1. TaTiN2 (Pmmn), (001) surface: an ML model of the study of adsorption in HSE06+D4 (starting from r²SCAN's structures) HSE06-D4 E_ad of H -0.55 eV
2. Ni4Cu3Si (P4/mmm): ML-r²SCAN unscreened plasma frequency 4.81 eV
3. TaW2B4 (Immm), (100) surface: ML-r²SCAN E_surf 2.84 J/m²
4. Imma Ca3GeO(110) on P63mc PbI2(0001) [4H polytype]: ML-r²SCAN+rVV10 with HSE06 band edges valence-band offset (Ca3GeO minus PbI2) 2.38 eV
5. Fr2TiCdGaBi2Au3 (C2/m): ML-HSEsol estimated energy band gap 0.68 eV
6. Y2ScN3 (P-3m1): ML-DD-r²SCANH with spin-orbit coupling estimated energy band gap 1.01 eV
7. Cu2HfTe3 (C2/m), I dopant on a Te site (I_Te): ML-r²SCAN with HSE06 band edges (remark: further charges may be stable) donor level (+/0) above E_v 0.44 eV
8. CdIn2GeAs4 (I-42m), Y on Cd's site, in the growth that favours it most: ML-r²SCAN+rVV10 with HSE06 band edges (remark: further charges may be stable) defect formation energy E^f for a mid-gap Fermi level 1.45 eV
9. ZnMo2O7 (21-1) (P1), from the bulk band edges: ML-HSE valence band maximum below the vacuum level 9.34 eV
10. CdIn2N2 (0001) (P63/mmc): ML-r²SCAN E_surf 0.87 J/m²
11. Li14MgNi3N6 (P31m), (10-10) surface: ML-r²SCAN E_surf 0.59 J/m²
12. Pt2SnS6 (C2/m), F on S's site: ML-HSE (remark: further charges may be stable) donor level (+/0) above E_v 1.06 eV
13. glassy Ba0.64Ga0.08Ge0.18Se0.1: ML-r²SCAN+rVV10 (remark: a learned potential made the glass) formation energy -0.66 eV per atom
14. β-Mo2N(101)/hexagonal Sm(0001): ML-r²SCAN+rVV10 (remark: this method failed a lab check) ideal work of separation (W_sep) 3.82 J/m²
15. GaN(10-10)–W interface: ML-r²SCAN interfacial energy γ 2.46 J/m²
16. Er2MgBe2Al3GaO12 (10-1) (P-1), from the bulk band edges: ML-HSE (remark: 4f levels left out) valence band maximum below the vacuum level 7.59 eV
17. Cmcm LaRh(111) on I-42m Cu2ZnGeS4(001): ML-r²SCAN+rVV10 with HSE06 band edges (remark: this method failed a lab check) φ_Bn 0.64 eV
18. Sr4Li3Cu4HgTe2O6 (P-1): ML-HSE estimated energy band gap 0.71 eV
19. KNbO3/BaZrO3 on SrHfO3(001): an ML model of a dielectric-dependent hybrid with spin–orbit coupling (remark: this method failed a lab check) conduction-band offset (BaZrO3 minus KNbO3) 2.06 eV
20. GdRu4Al4Sb2 (100) (I-42m): ML-r²SCAN E_surf 1.57 J/m²
21. In2AsP(001)–Nb3Sn interface: ML-r²SCAN interfacial energy γ 0.09 J/m²
22. diamond(110)–HfSi2 interface: ML-r²SCAN interfacial energy γ 3.40 J/m²
23. amorphous Si62Ba25Zr13 oxide: ML-r²SCAN+rVV10 (remark: a learned potential made the glass) density (d) 3.63 g/cm^3
24. V8CdCu2HgO24 (P3): ML-r²SCAN+U and HSE06 optical permittivity ε_opt 4.41
25. crystalline PtW on amorphous Al2O3: ML-r²SCAN (remark: a learned potential made the glass) W_sep (unrelaxed) 2.37 J/m²
26. RuO (P42/mmc): ML-r²SCAN estimated energy band gap 0.00 eV
27. platinum in iridium at 750 K: ML-r²SCAN grain boundary segregation free energy -0.31 eV
28. Mg2Mn3O8 (112) (C2/m): ML-r²SCAN E_surf 1.22 J/m²
29. TlLuTe2 (R-3m), Sb on Lu's site: ML-DD-RSH-CAM (remark: further charges may be stable) acceptor level (0/-) above E_v 0.50 eV
30. amorphous Ge39Ga7Se54: ML-r²SCAN (remark: a learned potential made the glass) low-frequency dielectric constant 18.1
31. KAg2SbSeS3 (F-43m): ML-r²SCAN optical permittivity ε_opt 6.07
32. WSSe monolayer (S side down)/HfTe2 interface: ML-r²SCAN+rVV10 with HSE06 band edges (remark: this method failed a lab check) φ_Bn 0.84 eV